Within ML-r2SCAN with HSE06's shift, amorphous B86Ni14 oxide (remark: a learned potential made the glass; this method failed a lab check) is found to have an estimated E_Tauc of 5.78 eV.

Within ML-r2SCAN with HSE06's shift, melt-quenched amorphous Nb0.63Sr0.37O1.945 (remark: a learned potential made the glass; this method failed a lab check) is found to have an estimated E_Tauc of 4.56 eV.